Estimates, from a fitted model

Columns: ML-estimated mean atomic volume [Å³]; ML-estimated highest optical mode frequency [cm⁻¹]; ML-estimated formation energy [eV/atom]; ML-estimated elastic modulus [GPa]
O4TeTl2 (P-3m1) is 18.42, 713, -1.05, 36
InSe4Ta4Te4 is 25.1, 279, -0.66, 71
Cl3Ge2H3O4SZn is 17.57, 2334, -1.29, 27
Br6Cd2Sr is 30.8, 179, -1.53, 25
GeIr3 is 14.14, 251, -0.18, 280
Ga2P is 20.3, 339, -0.30, 100
F2O8PtS2Te2 is 15.09, 1120, -1.28, 38
NdSiTi is 21.5, 318, -0.69, 110